Values estimated by a neural network for materials that may not exist (not calculations)

We ran ML-r²SCAN+D3 on Ge26Ga20As8Se46 glass (remark: a learned potential made the glass) and found that its energy of formation per atom is -0.3 eV/atom.
We ran ML-r2SCAN on CuErGa(210) surface (Pnma) and found that its CO adsorption energy (r2SCAN) is -1.4 eV.